Calculated results with some random noise added

Calculations on one H atom in an interstitial position as a nearest neighbour of N substituting for O in rutile SnO2 with approximate HSE06 yield a binding energy (positive if they attract) (N_O(-1) + H_i(+1) → N_O–H_i(0)) of 2.12 eV. Calculations on the Na_Cu-Na_Cu pair in cuprite Cu2O with approximate HSE06 yield a pair binding energy for a Fermi level at mid-gap of -0.29 eV. Calculations on substitutional Ge on the Si site next to B at a site normally held by Si in α-quartz SiO2 with approximate HSE06 (remark: the host may rearrange around B_Si–Ge_Si(-3); some electrons of B_Si–Ge_Si(-3) may be the host's own; B_Si–Ge_Si(-3) may not be converged) yield a ε(-1/-3) above the valence band maximum of 7.52 eV. Calculations on one H atom in an interstitial position immediately neighbouring the Zr-on-Y substitution in bixbyite Y2O3 with approximate HSE06 yield an energy lowering upon pairing, Zr_Y(+1) + H_i(+1) → Zr_Y–H_i(+2) of -0.01 eV. Calculations on interstitial O next to interstitial O in HfZrO4 in Pc (an ordered alloy) with approximate HSE06 (remark: the host may rearrange around O_i–O_i(+4); O_i–O_i(+4) may not be converged) yield a depth of the +4/+2 level below the CBM of 5.22 eV. Calculations on Si on Zr moving with a neighbouring V_Zr in the -4 charge state in ZrO2 (monoclinic) with approximate HSE06 yield an energy barrier for diffusion (excluding formation) (within the (0 1 -1) plane) of 4.85 eV. With approximate HSE06, we obtain for a nearest-neighbor pair of an extra, interstitial H atom and a Ta atom occupying a Hf site in polar orthorhombic HfO2 in Pca21 a transition level above valence band (-2/-3) of 5 eV. With approximate HSE06, we obtain for a nearest-neighbor pair of Ti in place of one Si atom and substitutional F on the C sublattice in 4H-SiC an energy of the 0/-1 transition below the conduction band bottom of 0.83 eV. With approximate r2SCAN, we obtain for Ni(i), q = +2 in GaN in P63mc (wurtzite, unpaired electrons: 2) a migration barrier (within the (0 0 1) plane) of 1.66 eV. With approximate HSE06, we obtain for the 1NN complex of the In monovacancy with substitutional C on the P site in zinc-blende InP (remark: C_P–v_In(+1) can rearrange into a lower defect; C_P–v_In(0) can rearrange into a lower defect; C_P–v_In can rearrange into a lower defect) a transition level below conduction band (+1/0) of 0.48 eV. Calculations on the In-on-Si substitution in the first coordination shell of Sn occupying one Si site in diamond cubic Si in Fd-3m with approximate HSE06 yield a transition level above valence band (0/-1) of 0.45 eV. Calculations on the interstitial Li atom, q = +1 in ZnO in P63mc (wurtzite) with approximate r2SCAN yield a migration energy (along [0 0 1]) of 0.56 eV. Calculations on substitutional Ta on the W site in the first coordination shell of a vacancy left by a missing Se atom in 2H-WSe2 with approximate HSE06 yield a binding energy for E_F pinned at the valence band's top of 0.03 eV. Calculations on the B monovacancy and a vacancy on the N sublattice side by side in cubic BN with approximate HSE06 yield a +2/+1 level relative to the VBM of 0.85 eV. With approximate r2SCAN, we obtain for the +1 state of the interstitial Na atom in zinc-blende BAs a rate-limiting migration barrier (in all three dimensions) of 1.82 eV. Calculations on Cl on Te's site next to Cl on Te's site in zinc-blende CdTe with approximate HSE06 yield a binding energy (positive if they attract) (Fermi level at the valence band's top) of -0.39 eV. Calculations on Se hopping via vacancies in Ge in Fd-3m (diamond-cubic, on Ge's site, paired with a vacancy of Ge, charge -2) with approximate r2SCAN yield a rate-limiting migration barrier (in all three dimensions) of 1.57 eV. With approximate HSE06, we obtain for N substituting for O in hexagonal La2O3 (remark: the host may rearrange around N_O(+7); N_O(+7) may not be converged; the host may rearrange around N_O(+5); N_O(+5) may not be converged) a thermodynamic charge transition level (+7/+5) from the valence band of 0.4 eV. With approximate HSE06, we obtain for the Cl_O substitutional defect immediately neighbouring La substituting for Al in α-Al2O3 (remark: Cl_O–La_Al(-1) has rearranged away from the named sites; the host may rearrange around Cl_O–La_Al(-1)) a transition level above valence band (+1/-1) of 8.21 eV. Calculations on Ga on Zn's site next to N on O's site in InGaZnO4 in P2/m (an ordered alloy) with approximate HSE06 (remark: Ga_Zn–N_O(+4) may not be converged) yield a +4/+1 thermodynamic level below the CBM of 2.61 eV. Calculations on Al on Si's site next to a vacancy of O in orthorhombic Si2N2O with approximate HSE06 (remark: at or just beyond a band edge in HSE06) yield a depth of the -1/-2 level below the CBM of 0.25 eV. With approximate HSE06, we obtain for one Ti atom in place of a host Al atom next to Si on the Al sublattice in wurtzite AlN a binding energy in the neutral charge state of 1.49 eV. Calculations on diffusing Na interstitials carrying total charge +1 in GaAs (zinc-blende) with approximate r2SCAN yield a migration barrier (in all three dimensions) of 0.95 eV. Calculations on the nearest-neighbour configuration of one Al atom in place of a host Zn atom and the V_S defect in sphalerite (ZnS) with approximate HSE06 yield a binding energy (positive if they attract) (Al_Zn(+1) + v_S(+2) → Al_Zn–v_S(+3)) of -1.32 eV.